Formula	Symmetry	System	Method	Remark	Result
melt-quenched amorphous SiO2-La2O3-Al2O3 (molar ratio 79.5:11.4:9)	-	-	ML-r²SCAN	a learned potential made the glass	formation energy -3.1 eV/atom
monoclinic LaBiSe3	P21/m, no. 11	H_i, under the most favorable growth conditions for the defect	ML-r2SCAN+rVV10 with HSE06 band edges	further charges may be stable	formation energy ΔEf with the Fermi level at the center of the bandgap 1.3 eV